Values estimated by a neural network for materials that may not exist.

Task: estimate the ML-r2SCAN+rVV10 result for barium aluminate (0001) on a digallium pentatelluride (100) substrate.
Answer: interface dipole barrier 0.13 eV

Q: What does ML-DFT (r2SCAN) give for AgMg2GaS4 [I-42m]?
A: The largest squared electromechanical coupling coefficient for thickness vibration is 1.21 %.

Task: estimate the ML-r2SCAN+rVV10 result for NbTaAg6S8 [P-4m2] (at 300 K).
Answer: κ_ph 1.60 W m-1 K-1

Q: What does ML-r2SCAN with HSE06 band edges give for a Li-for-Ca substitution in Ca2SnO4 (dicalcium stannate) [P4_122] (in the growth that favours it most) (remark: further charges may be stable)?
A: The formation energy in the +1 charge state with the Fermi level at the valence band maximum is 1.46 eV.

Task: estimate the ML-hybrid DFT (HSE06) result for AgSc5S8 [F-43m].
Answer: n 2.45

Task: estimate the ML-r2SCAN+rVV10 result for WScAs3 [Pnma].
Answer: resistivity–mean free path product along the worst axis 77 ×10⁻¹⁶ Ω m²

Q: What does ML-DFT (r2SCAN) give for AuRh3Ba2Si4 [P-4m2]?
A: The R at λ = 550 nm is 49.0 %.

Task: estimate the ML-r2SCAN shifted to the HSE06 gap result for Ba4PdSi2O10 [Cmce].
Answer: birefringence value (Δn) at λ = 589 nm 0.088

Task: estimate the ML-DFT (r2SCAN) result for Ag3Sr2Ba [P4/mmm].
Answer: solar energy absorption of an opaque layer 44.9 %

Q: What does ML-r2SCAN+rVV10 give for TlGe2Br5 [I4/mcm]?
A: The energy separation between the two highest valence bands is 0.004 eV.

Q: What does ML-DFT (r2SCAN) give for YNiSn2 [P-6m2]?
A: The max. atomic moment is 0.200 μ_B.

Q: What does ML-r2SCAN+rVV10 and r2SCAN give for AlGaMgTe2S2 [P1]?
A: The I_IR of the strongest band is 469 km/mol.